Approximate values from a learned model for materials that may not exist (not calculations):

Q: What does ML-DFT (r2SCAN) give for amorphous 74.6WO3–18.3B2O3–7.1GeO2 (mol%) (remark: a learned potential made the glass)?
A: The static dielectric constant is 9.

Q: What does ML-DFT (r2SCAN) give for amorphous Si0.87B0.13O0.85N0.724 (remark: a learned potential made the glass)?
A: The static dielectric constant is 5.6.